Properties predicted by machine learning for possibly hypothetical materials:

When VSe$_5$ (P-1, No. 2) is calculated with ML-r2SCAN, the ionic permittivity is 2.16.

We ran ML-r²SCAN+U and HSE06 on BaTi$_2$O$_4$ (Pmma, No. 51) and found that its ionic permittivity is 12.6.

When BaLi$_2$TiSe$_4$ (I-42m, No. 121) is calculated with ML-r2SCAN, the ionic permittivity is 5.3.

We ran ML-r2SCAN on LuSb3O9 (P21/m) and found that its ionic permittivity is 8.4.

We ran ML-r²SCAN+U+rVV10 and HSE06 on Ge$_2$H$_{14}$F$_2$Ga$_2$N$_2$O$_{10}$S$_2$ (P-1, No. 2) and found that its ionic permittivity is 3.05.

When MgCdS2 (I-42d) is calculated with ML-r²SCAN and r²SCAN+rVV10, the ionic permittivity is 2.90.

When CuMnFe4O8 (F-43m) is calculated with ML-r²SCAN+U and HSE06, the ionic permittivity is 11.6.

We ran ML-r2SCAN on KYTh$_2$O$_6$ (P-3m1, No. 164) and found that its ionic permittivity is 12.4.

When Zn$_3$Ga$_2$S$_6$ (R3, No. 146) is calculated with ML-r2SCAN, the ionic permittivity is 3.33.

We ran ML-r2SCAN on BaZn(SO4)2 (R-3) and found that its ionic permittivity is 6.2.

We ran ML-r²SCAN+U and HSE06 on uranium(IV) oxide phosphate (Cmce, No. 64) and found that its ionic permittivity is 6.2.

We ran ML-r²SCAN and r²SCAN+rVV10 on ScInS3 (Cmc21) and found that its ionic permittivity is 6.5.

When LuYO$_3$ (P6$_3$/mmc, No. 194) is calculated with ML-r2SCAN, the ionic permittivity is 13.8.

We ran ML-r²SCAN and r²SCAN+rVV10 on Ca$_2$MgSbAs (Cmc2$_1$, No. 36) and found that its ionic permittivity is 6.6.

We ran ML-r2SCAN on CaBi2Ta2O9 (Cmc21) and found that its ionic permittivity is 59.

We ran ML-r²SCAN+U and HSE06 on ZnMnCo$_4$O$_8$ (F-43m, No. 216) and found that its ionic permittivity is 4.27.

When KCaTa$_3$O$_9$ (P-6c2, No. 188) is calculated with ML-r2SCAN, the ionic permittivity is 41.7.

We ran ML-r²SCAN and r²SCAN+rVV10 on BaCaSeS (C2/m, No. 12) and found that its ionic permittivity is 6.8.

When C$_{13}$H$_{13}$N$_5$O$_6$ (P-1, No. 2) is calculated with ML-r2SCAN, the ionic permittivity is 1.43.

When Y2Be6SiP6N12O8 (P-1) is calculated with ML-r2SCAN, the ionic permittivity is 6.6.

When Tl4Nb2O11 (P-1) is calculated with ML-r2SCAN, the ionic permittivity is 31.3.

We ran ML-r2SCAN on diyttrium tricarbonate (I2$_1$3, No. 199) and found that its ionic permittivity is 5.3.

When Bi$_4$Ta$_2$O$_{11}$ (P-1, No. 2) is calculated with ML-r2SCAN, the ionic permittivity is 66.

We ran ML-r²SCAN+U and HSE06 on Ba$_2$MgCuFe$_2$F$_{14}$ (C2/c, No. 15) and found that its ionic permittivity is 6.8.

When Lu$_3$NbO$_7$ (Cm, No. 8) is calculated with ML-r2SCAN, the ionic permittivity is 23.8.

When amidopyrine (P2$_1$, No. 4) is calculated with ML-PBEsol+U, the ionic permittivity is 0.97.

We ran ML-r2SCAN on Ba2MnF6 (I4/mmm) and found that its ionic permittivity is 13.3.

We ran ML-r2SCAN on CaSrPtO$_3$ (C2/m, No. 12) and found that its ionic permittivity is 9.3.

When KFeH$_4$As$_4$O$_{14}$ (Pca2$_1$, No. 29) is calculated with ML-r²SCAN+U+rVV10 and HSE06, the ionic permittivity is 4.06.

We ran ML-r2SCAN on LiCaMgGeN$_3$ (C2/m, No. 12) and found that its ionic permittivity is 11.5.

When BaCuScTe2S (Pm) is calculated with ML-r²SCAN and r²SCAN+rVV10, the ionic permittivity is 9.6.

We ran ML-r²SCAN and r²SCAN+rVV10 on AuMgHoTe3 (Cm) and found that its ionic permittivity is 6.6.